Calculated results with some random noise added

La₂O₃ (space group #164), Ge interstitial migration, hexagonal, charge state 0 by approximate r2SCAN (remark: The lowest form's or the saddle's largest moves, in the smaller cell and then in HSE06, add up to over 0.8 Å, so HSE06's value is less sure) => 2D migration barrier in the (0 0 1) plane 0.79 eV